A fitted model's guesses for known or invented materials

ML-r2SCAN run on Ni8Al2Si [P4/mmm, #123] finished: shear elastic modulus = 98 GPa